Estimates from a network trained on simulations for real and hypothetical materials.

* TiNi9Zn2 in P4/mmm, no. 123: ML-DFT (r2SCAN) plasma frequency 3.55 eV
* Nb3W2Mo in Imma, no. 74: ML-DFT (r2SCAN) plasma frequency 7.33 eV
* Ga6CoRuSn2 in I4/mmm, no. 139: ML-DFT (r2SCAN) plasma frequency 3.67 eV
* Ca8Ga3IrRh5 in Amm2, no. 38: ML-r²SCAN, from the Fermi surface mean plasma frequency 2.75 eV